Surrogate-model predictions

formula	theory	remark	work of separation [J/m²]
iridium triarsenide (100) [Im3̄]/SnF₃(100) [Fm3̄m]	ML-predicted r²SCAN+rVV10	-	0.4
carbon(111) [Fd3̄m]/aluminum antimonide (110) [F4̄3m]	ML-predicted r²SCAN+rVV10	-	3.01
dirhodium phosphide (100) [Fm3̄m]/BaMg₂As₂(0001) [P3̄m1]	ML-predicted r²SCAN+rVV10	this method failed a lab check: work of separation	2.32
Al₅C₃N(0001) [P6₃/mmc]/sodium yttrium sulfide (0001) [R3̄m]	ML-predicted r²SCAN+rVV10	-	0.35
tantalum nitride (101̄1) [P6̄2m]/Mn₂Au(110) [I4/mmm]	ML-predicted r²SCAN+rVV10	-	2.59
VIr₃(111) [Pm3̄m]/ceria(110) [Fm3̄m]	ML-predicted r²SCAN+rVV10	this method failed a lab check: work of separation	1.85
zirconium(101̄0) [P6₃/mmc]/niobium-tin(100) [Pm3̄n]	ML-predicted r²SCAN+rVV10	-	4.06
silver aluminate (101̄0) [P6₃/mmc]/osmium diphosphide (101) [Pnnm]	ML-predicted r²SCAN+rVV10	-	1.16
lead selenide (110) [Fm3̄m]/zinc tin antimonide (100) [I4̄2d]	ML-predicted r²SCAN+rVV10	-	0.46
Pd₂B(101) [Pnnm]/aluminum fluoride (101̄1) [R3̄c]	ML-predicted r²SCAN+rVV10	this method failed a lab check: work of separation	0.36
molybdenum dioxide (010) [P2₁/c]/lithium cobalt oxide (0001) [R3̄m]	ML-predicted r²SCAN+rVV10	this method failed a lab check: work of separation	1.14
tantalum diantimonide (001) [C2/m]/calcium orthogermanate (100) [Pnma]	ML-predicted r²SCAN+rVV10	this method failed a lab check: work of separation	1.2